amorphous Al79Li21 oxide by ML-r²SCAN with HSE06's shift (remark: a learned potential made the glass; this method failed a lab check) => predicted optical band gap E_g from the Tauc plot 5.6 eV